Machine-learning estimates, not calculations

ML-estimated HSE06 gives a Mg_Hf substitution paired with a Mn atom at an interstitial site in polar orthorhombic HfO2 (remark: shallow levels aren't counted) a (+3/+2) level measured from the valence band maximum of 1.17 eV. ML-HSE06 predicts that lithium substituting for magnesium next to substitutional yttrium on the magnesium sublattice in MgO in Fm-3m has an energy gain upon Li_Mg(-1) + Y_Mg(+1) → Li_Mg–Y_Mg(0) of 0.56 eV. surrogate HSE predicts that a hydrogen interstitial defect next to a vanadium interstitial defect in germanium-I has an E_bind (energy cost of separating the pair) for H_i^{-1} + vanadium_i^{+1} → (H_i–vanadium_i)^{0} of 1.58 eV. estimated HSE06 predicts that a complex of a Na atom occupying a Zn site and an extra, interstitial Co atom in wurtzite ZnO (remark: shallow levels aren't counted) has a transition level above valence band (+1/0) of 1.85 eV. surrogate HSE06 predicts that the nearest-neighbour configuration of one Y atom in place of a host Al atom and the Mo-on-Al substitution in α-Al2O3 in R-3c (remark: shallow levels aren't counted) has a -1/-2 level below the conduction band minimum of 0.67 eV. ML-HSE06 predicts that the Nb_Si substitutional defect directly beside the Cu interstitial in α-quartz SiO2 has a pair binding energy for a Fermi level at mid-gap of -0.1 eV. ML-predicted HSE06 gives the As_C-Pt_Si complex in 4H-SiC a charge-conserving binding energy for As_C(+1) + Pt_Si(-3) → As_C–Pt_Si(-2) of 2.03 eV. ML-HSE06 gives Ba on Zr's site next to Ta on Hf's site in Hf0.5Zr0.5O2 in hafnia's polar orthorhombic form, with Hf and Zr in alternate (001) planes a binding energy associated with Ba_Zr(-2) + Ta_Hf(-2) → Ba_Zr–Ta_Hf(-4) of -0.07 eV. surrogate HSE06 predicts that Ba on the Zr sublattice in the first coordination shell of the Si_Zr substitutional defect in monoclinic ZrO2 has an energy gain upon Ba_Zr(0) + Si_Zr(0) → Ba_Zr–Si_Zr(0) of 1.8 eV. ML-HSE06 gives P in place of one Si atom paired with a Fe interstitial in silicon a binding energy, neutral complex from neutral partners of 0.01 eV. estimated HSE06 gives the Al_W-Na_i pair in 2H-WSe2 in P63/mmc (remark: shallow levels aren't counted) an energy of the 0/-1 transition above the valence band top of 0.21 eV. surrogate HSE06 predicts that In occupying one Ga site immediately neighbouring O at an interstitial site in wurtzite GaN in P63mc (remark: shallow levels aren't counted) has a thermodynamic 0/-2 level above the valence band of 2.48 eV. ML-estimated r2SCAN predicts that interstitial S with charge 0 in zinc-blende CdTe has a migration barrier of 0.63 eV. surrogate HSE06 predicts that the V_O defect and Si substituting for Sn on neighbouring sites in rutile SnO2 (remark: shallow levels aren't counted) has a transition level above valence band (+1/0) of 2.8 eV. ML-predicted HSE06 predicts that the nearest-neighbour configuration of substitutional Ga on the Ti site and substitutional Mn on the Ti site in rutile (TiO2) has a complex binding energy, Ga_Ti(+1) + Mn_Ti(+2) → Ga_Ti–Mn_Ti(+3) of 0.05 eV. ML-estimated HSE06 predicts that rhenium on the boron site paired with antimony in place of one boron atom in BN in F-43m (remark: shallow levels aren't counted) has a transition level for +1/0 relative to the VBM of 3.91 eV. ML-predicted HSE06 gives Se on S's site next to Y on Mo's site in bulk 2H-MoS2 (remark: shallow levels aren't counted) a ε(-1/-2) above the valence band maximum of 0.69 eV. ML-predicted HSE06 predicts that the Ag_Sn-Al_Sn pair in litharge-type SnO has a binding energy associated with Ag_Sn(-1) + Al_Sn(+1) → Ag_Sn–Al_Sn(0) of 0.38 eV.